Properties predicted by machine learning for known or invented materials (not simulated directly).

crystal & theory & remark & estimated Tauc band gap [eV] \\
\hline
a-Si–Ca–Bi–B–O (23.7 at.% Si, 5.8 at.% Ca, 4 at.% Bi, 2.9 at.% B and 63.6 at.% O) & ML-r²SCAN with HSE06's shift & a learned potential made the glass; this method failed a lab check & 5.20 \\